## HgLi$_{2}$S$_{2}$ [#12]
ML-r2SCAN+rVV10 results
cohesive energy: 2.95 eV per atom

## As$_{3}$CaCu$_{4}$Sb$_{3}$ [#166]
ML-r2SCAN results
ε$_{2}$^inter(1 eV): 23.5

## Ca4Ag [I-42d]
ML-r2SCAN results
ε$_{2}$^inter(1.25 eV): 14.2

## Ni(111)–MoB(112) interface
ML-r2SCAN+rVV10 results
vertical distance across the interface: 1.58 angstrom